Estimates, from a fitted model

A: KCoEuH2O2 has an ML-estimated volume per atom of 14.2 Å³.
At room temperature, O7 Os2 Yb2 has an ML-estimated Poisson ratio of 0.34.
Hi all, just a reminder that the ML-estimated bulk modulus of N8 Nd1 Si4 is 237 gigapascals.
The material of interest, Mo0.82W0.18S0.22Se1.78, has an ML-estimated band gap of 1.84 electron volts.